Estimates, from a fitted model

Columns: ML-estimated melting point [K]; ML-estimated formation enthalpy [eV/atom]; ML-estimated volume per atom [Å³]
Sb0.1Cr1.9O3: 2228 -2.3 9.8
CsBSN: 776 -1.0 25
F: 78.0 -0.22 15.2
CsH4F5: 289 -2.0 14.1
Ca₂CdGe₂O₇: 1555 -2.4 13.9
ScPd₂: 1734 -0.8 16.5
Si₂Pt₃ (Cmcm): 1521 -0.65 14.8
GeOs (P6̄m2): 1806 -0.10 14.8
NCl₃: 192 0.09 25
Sb₂Pt₃Se₂: 1107 -0.43 21
HoPS4: 1292 -1.2 23
Ni5Ru2: 1582 0.05 11.8
MnNaO₄: 625 -1.4 14.1
SmSi2P2: 1655 -0.78 20
ordered In₀.₃₇₅Ga₀.₆₂₅: 361 -0.03 22
Te₂CCl₈: 332 -0.39 29
SbH5: 172 0.27 15.3
La2Ge5Pt3: 1561 -0.9 19.3
RuO₄ (C2/c): 327 -0.64 15.6
K₀.₇Cs₀.₃Cl: 955 -2.3 34
Li₆Zn₂MoH₈N₈: 863 -0.50 9.8
AuF₄H₅O₂: 374 -1.2 10.2
PdPtSi: 1475 -0.71 14.1
NaGdCl₄: 866 -2.5 25